Estimates, from a fitted model

# ML-estimated linear thermal expansion coefficient [ppm/K]; ML-estimated incompressibility [GPa]
zirconium hafnium oxide (Zr0.6Hf0.4O2): 6.3 179
hafnium zinc nitride (HfZnN2): 7.3 187
Fe6N5Ni2Se3Zr6: 11 159
cadmium hydride (CdH2): 25 28.4
Hf3SiC2: 7.7 197
cesium chromium iodide (Cs9Cr4I21): 35 10.6
magnesium cobalt tin oxide (MgCoSnO4): 8 165
BiInTeO6: 6.4 135
Mn0.1B1.92Ta0.9 [P6/mmm]: 6.8 316
KZrPO5: 8 78
ytterbium yttrium hydride (Yb0.04Y0.96H1.88): 14 80
Dy2Si2Ag4Se9: 12 48.4
Ba3Sc2MoO9: 10 140
Zr-Bi compound ZrBi2: 13 80
Hf-Ti compound Hf0.95Ti0.05: 6.3 109
zirconium hafnium nitride (Zr0.9Hf0.1N0.935): 7.9 233
Zr(SeO4)2: 9 63
Sc-Ru-Rh compound ScRu0.06Rh2.94: 11 195
S3O8 [C222]: 32 9.5
nickel zinc chromium oxide (Ni0.49Zn0.51Cr2O4): 6.8 206
aluminum indium phosphide (Al3InP4): 4.0 82
LuIn4: 20 57
sodium silver bromide (Na0.05Ag0.95Br): 34 36.3
RuPd3: 11 215